{"compound": "Ag2S2O7", "space_group": "P-1", "system": "(102) surface", "method": "an ML model of the study of adsorption in HSE06+D4 (starting from r²SCAN+rVV10's structures)", "adsorption energy of CO by HSE06+D4 [eV]": -0.7}
{"compound": "LaGaO3/SrSnO3 interface on Ba0.5Sr0.5HfO3(001)", "method": "an ML model of a dielectric-dependent hybrid + SOC", "remark": "this method failed a lab check", "hole barrier from the first layer into the second [eV]": 0.6}
{"compound": "orthorhombic ordered CdSe0.75S0.25", "space_group": "Pmn21", "system": "Si atom occupying a Cd lattice site", "method": "ML-r²SCAN+rVV10 with HSE06 band edges", "remark": "further charges may be stable", "transition level above valence band (+1/0) [eV]": 1.5}
{"compound": "SrV2O6", "space_group": "Pnma", "method": "ML-r2SCAN", "mean lattice thermal conductivity with one isotope of each element at 300 K by the Boltzmann equation in r2SCAN [W/(m K)]": 4}
{"compound": "W3Ir/a-HfO2", "method": "ML-r2SCAN", "remark": "a learned potential made the glass", "unrelaxed work of separation [J/m²]": 3.0}
{"compound": "hexagonal GaMgLa3Se7", "space_group": "P63", "method": "ML-r²SCAN+rVV10", "energy of formation [eV per atom]": -1.9}
{"compound": "rhombohedral PdZnF6", "space_group": "R-3", "system": "O atom occupying a F lattice site", "method": "ML-HSE06", "remark": "further charges may be stable", "transition level above valence band (+1/0) [eV]": 0.7}
{"compound": "HgMgTe (62.5% Hg)/Cd0.6875Mg0.3125Se0.125Te0.875 interface on CdTe(001)", "method": "ML-HSE06 + SOC", "remark": "this method failed a lab check", "electron barrier from the first layer into the second [eV]": 0.6}
{"compound": "alpha-Ca3N2", "system": "Ca self-interstitial", "method": "ML-HSE06", "remark": "further charges may be stable", "transition level above valence band (+1/0) [eV]": 2.1}
{"compound": "a-Ge13Sb11Se41Si35", "method": "ML-r²SCAN+rVV10", "remark": "a learned potential made the glass", "Young's modulus [GPa]": 35}
{"compound": "Sb-doped Ag at 500 K", "method": "ML-r2SCAN", "free energy of segregation to grain boundaries [eV]": -0.2}
{"compound": "triclinic CaBaAs2O7", "space_group": "P-1", "method": "ML-r2SCAN", "estimated band gap [eV]": 4.5}
{"compound": "KCaGd4ScO5Br6", "space_group": "P3", "method": "ML-r2SCAN", "shear modulus [GPa]": 13}
{"compound": "CdZnTe2(110) covered by HfPt3", "method": "ML-r2SCAN", "interface energy [J/m²]": 1.2}
{"compound": "hexagonal Sc3KGeS7(10-10) slab", "space_group": "P63", "system": "from the bulk band edges", "method": "ML-r2SCAN", "ionization potential [eV]": 5.5}
{"compound": "Rb2AsCl3F2", "space_group": "P-1", "method": "ML-r²SCAN and r²SCAN+rVV10", "static permittivity": 6.2}
{"compound": "orthorhombic Ru3Al4Gd2O15(011) slab", "space_group": "Fddd", "method": "ML-r2SCAN", "ionization potential [eV]": 5.1}
{"compound": "trigonal Y3N(01-12) slab", "space_group": "P-3m1", "method": "an ML model of the study of adsorption in HSE06 (starting from r²SCAN's structures)", "adsorption energy of O by HSE06 [eV]": -3.7}
{"compound": "c-BN(001) covered by BeAu", "method": "ML-r²SCAN with HSE06 band edges", "remark": "this method failed a lab check", "electron barrier [eV]": 3.0}
{"compound": "film of Mo3B2(100) on BaGeF6(11-20)", "method": "ML-r²SCAN+rVV10", "remark": "this method failed a lab check", "work of separation [J/m²]": 0.8}
{"compound": "hexagonal Al(0001) slab", "space_group": "P63/mmc", "method": "ML-r2SCAN", "work function [eV]": 4.1}
{"compound": "VN(100)/cubic GaN(110) stack", "method": "ML-r²SCAN+rVV10 with HSE06 band edges", "remark": "this method failed a lab check", "electron barrier [eV]": 0.8}
{"compound": "trigonal Tm2TeO6", "space_group": "P321", "system": "Cl atom occupying an O lattice site, in the growth that favours it most", "method": "ML-r²SCAN with HSE06 band edges", "remark": "further charges may be stable", "formation energy with Fermi level in mid gap [eV]": 1.9}
{"compound": "Pt3Rh on amorphous Al2O3", "method": "ML-r2SCAN", "remark": "a learned potential made the glass; this method failed a lab check", "effective work function [eV]": 5.3}